Surrogate-model predictions

formula  symmetry  system  theory  remark  result
α-Al2O3  -  substitutional iodine on the oxygen sublattice paired with scandium substituting for aluminum  surrogate HSE06  shallow levels aren't counted  energy of the +1/-1 transition above the valence band top 7.03 eV
CuAu-type InGaAs2  -  nearest-neighbour configuration of Re substituting for In and substitutional Ta on the Ga site, an ordered alloy  surrogate HSE06  shallow levels aren't counted  transition level above valence band (+2/+1) 0.38 eV
beta-Ga2O3  -  Mo on Ga's site next to Y on Ga's site  ML-estimated HSE06  shallow levels aren't counted  thermodynamic charge transition level (+2/+1) from the valence band 2.03 eV
zinc-blende GaAs  -  boron replacing a gallium atom paired with interstitial chromium  ML-estimated HSE06  shallow levels aren't counted  transition level above valence band (+1/0) 0.96 eV
HfO2  Pca21  aluminum at a hafnium site next to a B_Hf substitution  surrogate HSE06  shallow levels aren't counted  E(-2/-4) − E_VBM 5.56 eV
2H-MoS2  -  N on S's site next to Sn on Mo's site  surrogate HSE06  shallow levels aren't counted  0/-1 thermodynamic level (from VBM) 0.01 eV
InGaZnO4  P2/m  complex of As on the In site and P in place of one Zn atom, an ordered alloy  surrogate HSE06  shallow levels aren't counted  ε(+5/+3) referenced to the valence band edge 1.67 eV
wurtzite AlN  -  As_N substitutional defect and the N interstitial on neighbouring sites  ML-predicted HSE06  shallow levels aren't counted  thermodynamic charge transition level (-1/-3) from the valence band 4.95 eV
anatase TiO2  I41/amd  Fe on Ti's site next to N on O's site  ML-estimated HSE06  shallow levels aren't counted  ε(+7/+6) referenced to the valence band edge 0.83 eV
silicon  -  extra Cu atom between lattice sites paired with a single Mn interstitial at nearest-neighbour distance  ML-estimated HSE06  shallow levels aren't counted  transition level above valence band (+1/0) 0.7 eV
rutile GeO2  P42/mnm  nearest-neighbor pair of Be in place of one Ge atom and Ag in place of one Ge atom  estimated HSE06  shallow levels aren't counted  transition level above valence band (-2/-3) 1.94 eV
cubic Y2O3  Ia-3  scandium atom occupying an yttrium site paired with silicon substituting for yttrium  ML-HSE06  shallow levels aren't counted  transition level above valence band (-2/-3) 5.58 eV